Estimated by a model fitted to DFT

Crystal & Case & Functional & Remark & Result \\
\hline
cubic boron nitride & complex of a silicon substitutional on nitrogen and a sodium substitutional on boron (SiN–NaB) & estimated hybrid DFT (HSE06) & - & association energy (Na$_\text{B}^{•}$ + Si$_\text{N}^{•••}$ ⇌ (Na$_\text{B}$–Si$_\text{N}$)$^{••••}$, > 0 is attractive) 6.71 eV \\
monoclinic hafnia & complex of a tungsten substitutional on hafnium and antisite oxygen on the hafnium sublattice (WHf–OHf) & ML-estimated hybrid DFT (HSE06) & shallow levels aren't counted & trap level E$_t$ − E$_v$ (+4/+3) 0.46 eV \\